Surrogate-model predictions

- Bi (0001)/hexagonal CdSe (11-20): surrogate r2SCAN+rVV10 (remark: this method failed a lab check: work of separation) work of separation 0.3 J/m²
- P42/mnm MoO2(100) on I41/amd Mg2NF(101): surrogate r2SCAN+rVV10 (remark: this method failed a lab check: work of separation) work of separation 1.1 J/m²
- P6322 Ni3N(0001) on Pm-3m TiTc(111): surrogate r2SCAN+rVV10 work of separation 5.2 J/m²
- body-centered cubic W (110)/Ti2InN (10-10): surrogate r2SCAN+rVV10 work of separation 2.5 J/m²
- LiOH (001)/AlF3 (01-12): surrogate r2SCAN+rVV10 work of separation 0.2 J/m²
- MoP (10-11)/WSi2 (001): surrogate r2SCAN+rVV10 work of separation 3.4 J/m²
- Ta6S (001)/SrSb2O6 (10-11): surrogate r2SCAN+rVV10 (remark: this method failed a lab check: work of separation) work of separation 4.2 J/m²
- TiN (100)/VB2 (10-12): surrogate r2SCAN+rVV10 work of separation 3.5 J/m²